Estimates for ideal, clean interfaces

Within ML-estimated r²SCAN+rVV10, a rhombohedral ScAlCO(01-12)/cubic Tl2PtCl6(110) stack is found to have an interfacial work of separation of 1.03 J/m2. a cubic Na(110)/rhombohedral Bi4Se3(0001) stack was studied in ML-estimated r²SCAN+rVV10, where its interfacial work of separation equals 0.88 J/m2. Pnnm CrB4(100) on Pnnm PtGe2(110) was studied in ML-estimated r²SCAN+rVV10, where its interfacial work of separation equals 3.12 J/m2. Within ML-estimated r²SCAN+rVV10, Im-3m Nb(110) on I4/mcm Hf2Si(211) is found to have an interfacial work of separation of 4.36 J/m2. Within ML-estimated r²SCAN+rVV10, La(001) on BaO(110) (rock salt structure) (remark: this method failed a lab check: a work of adhesion's change between two substrates) is found to have an interfacial work of separation of 1.44 J/m2. Within ML-estimated r²SCAN+rVV10, a cubic V3Sb(111)/hexagonal Ti2AlN(0001) stack is found to have an interfacial work of separation of 4.06 J/m2. Within ML-estimated r²SCAN+rVV10, Sc(0001) in contact with Zr-terminated SrZrO3(010) (remark: this method failed a lab check: a work of adhesion's change between two substrates) is found to have an interfacial work of separation of 1.85 J/m2. P4/mmm CuAu(110) on P213 PdGa(111) was studied in ML-estimated r²SCAN+rVV10, where its interfacial work of separation equals 2.69 J/m2. Within ML-estimated r²SCAN+rVV10, a cubic NiSi2(110)/cubic Na(100) stack is found to have an interfacial work of separation of 1.29 J/m2. a cubic PtAl(100)/hexagonal Cr2AlC(0001) stack was studied in ML-estimated r²SCAN+rVV10, where its interfacial work of separation equals 4.06 J/m2. a cubic ErSb(100)/tetragonal HfSiO4(101) stack was studied in ML-estimated r²SCAN+rVV10 (remark: this method failed a lab check: work of separation), where its interfacial work of separation equals 1.04 J/m2. Within ML-estimated r²SCAN+rVV10, a hexagonal Ru(0001)/tetragonal Nb4N5(001) stack is found to have an interfacial work of separation of 2.91 J/m2. a cubic HoTe(100)/orthorhombic InOF(011) stack was studied in ML-estimated r²SCAN+rVV10 (remark: this method failed a lab check: work of separation), where its interfacial work of separation equals 1.79 J/m2. a hexagonal Nb2AlC(0001)/tetragonal NbIr(110) stack was studied in ML-estimated r²SCAN+rVV10, where its interfacial work of separation equals 5.38 J/m2. a cubic Al(100)/orthorhombic SnWO4(010) stack was studied in ML-estimated r²SCAN+rVV10 (remark: this method failed a lab check: work of separation), where its interfacial work of separation equals 0.41 J/m2. a cubic Ir(110)/orthorhombic CoB(210) stack was studied in ML-estimated r²SCAN+rVV10, where its interfacial work of separation equals 4.8 J/m2. Cmce CoGe2(110) on Cmcm BaPdS2(110) was studied in ML-estimated r²SCAN+rVV10 (remark: this method failed a lab check: work of separation), where its interfacial work of separation equals 1.31 J/m2. Within ML-estimated r²SCAN+rVV10, an orthorhombic Ir3Si4(100)/monoclinic Ba2Bi2O5(100) stack (remark: this method failed a lab check: work of separation) is found to have an interfacial work of separation of 1.64 J/m2. Within ML-estimated r²SCAN+rVV10, an orthorhombic ZrTe5(010)/hexagonal TaSi2(10-10) stack is found to have an interfacial work of separation of 1.27 J/m2. Within ML-estimated r²SCAN+rVV10, a cubic Cr3Si(100)/trigonal Ni2In3(0001) stack is found to have an interfacial work of separation of 2.82 J/m2. Within ML-estimated r²SCAN+rVV10, a TiO2(100) (P4_2/mnm)/hexagonal NaO(10-10) stack is found to have an interfacial work of separation of 1.23 J/m2. Within ML-estimated r²SCAN+rVV10, a cubic Co2MnGe(110)/TaN(10-10) (P-62m) stack is found to have an interfacial work of separation of 3.79 J/m2. an orthorhombic TaB(111)/orthorhombic V6Si5(011) stack was studied in ML-estimated r²SCAN+rVV10, where its interfacial work of separation equals 3.95 J/m2. a cubic Pt(100)/hexagonal GdInO3(10-10) stack was studied in ML-estimated r²SCAN+rVV10 (remark: this method failed a lab check: work of separation), where its interfacial work of separation equals 2.08 J/m2.